# Surrogate-model predictions for possibly hypothetical materials (not simulated directly)

With ML-HSE06 hybrid DFT, we obtain for Sn on In's site in InTaO4 (space group P2/c) (remark: further charges may be stable) a (0/1+) defect level above the top of the valence band of 4.73 eV.

With ML-r2SCAN+rVV10, we obtain for Y8SiTe3S3 (space group R-3m) a plasma energy of 2.36 eV.

Calculations on thorium nitride fluoride (space group Pna2_1) with ML-r2SCAN meta-GGA yield an electron effective mass m* of 1.79 m_e.

Calculations on the Nb–Si antisite pair in Nb2Si (space group Pnma) (charge: 0) with ML-r2SCAN meta-GGA yield an energy cost of swapping two nearby atoms of 3.89 eV.

With ML-r2SCAN meta-GGA, we obtain for FeIr2Zn (space group I4/mmm) a G-modulus of 107 GPa.

Calculations on bilayer BiCl3 with ML-r2SCAN+rVV10 (remark: this method failed a lab check) yield a separation energy per unit area of 0.192 J m-2.

With ML-r2SCAN+rVV10, we obtain for LaH2SBrF2 (space group P2_1) a G-modulus of 16.1 GPa.

Calculations on the Na–Zr antisite pair in Na2ZrSe3 (space group C2/m) (charge: 0) with ML-r2SCAN meta-GGA yield an energy cost of swapping two nearby atoms of 1.03 eV.

With ML-r2SCAN+rVV10, we obtain for CuZn(110) on Zr-ended CaZrO3(010) (orthorhombic perovskite structure) (remark: this method failed a lab check) an interface separation energy of 1.04 J m-2.

Calculations on In2Mo3O12 (space group Cc) with ML-HSE06 hybrid DFT (remark: without LO-TO splitting) yield an ω_max(Γ) of 1026 cm-1.

Calculations on LaIn3Ta (space group P-6) with ML-r2SCAN meta-GGA yield a G-modulus of 40.1 GPa.

With ML-DFT-LDA, we obtain for RbBaZrTaO6 (space group F-43m) a G-modulus of 116 GPa.

Calculations on the Mo(110)/1L-PtTe2 contact with ML-r2SCAN+rVV10 with HSE06 band edges (remark: this method failed a lab check) yield an electron Schottky barrier of 1.01 eV.

With ML-G0W0 with spin-orbit coupling, we obtain for Li2Ag8Sn5Ca5O20 (space group I-4) an estimated bandgap energy of 1.96 eV.

Calculations on Sc3SnTe2 (space group C2/m) with ML-r2SCAN+rVV10 yield a plasma energy of 3.40 eV.

With ML-HSE06+SOC, we obtain for In0.3125Ga0.6875As0.3125Sb0.6875/In0.8125Al0.1875As0.3125P0.6875 on In0.5Ga0.5Sb(001) (remark: this method failed a lab check) a conduction-band offset (In0.8125Al0.1875As0.3125P0.6875 minus In0.3125Ga0.6875As0.3125Sb0.6875) of 0.10 eV.

With ML-r2SCAN meta-GGA, we obtain for CaZn2O3(010) surface (space group Cc) a surface energy of 0.93 J m-2.

Calculations on lanthanum oxyselenide (space group P-3m1) with ML-r2SCAN meta-GGA yield a hole mass of 1.21 m_e.

Calculations on the (010) surface of CaSi (space group Cmcm) with ML-r2SCAN meta-GGA yield a work function of 1.91 eV.

Calculations on Ti7Tc2PtO20 (space group C2/c) with ML-r2SCAN+U yield a hole mass of 5.1 m_e.

With ML-r2SCAN meta-GGA, we obtain for C in the Ni matrix (T = 400 K) a free energy of solute segregation to grain boundaries of -0.82 eV.

Calculations on Pb2(CO2)Cl2 (space group C2/m) with ML-HSE06 hybrid DFT yield an estimated bandgap energy of 4.09 eV.

With ML-r2SCAN+rVV10, we obtain for I41md TaP(001) on R-3m CdCl2(0001) (remark: this method failed a lab check) a work of separation per unit area of 1.48 J m-2.

Calculations on Y2Si (space group I4/mcm) with ML-r2SCAN meta-GGA yield a formation energy per atom of -0.63 eV atom⁻¹.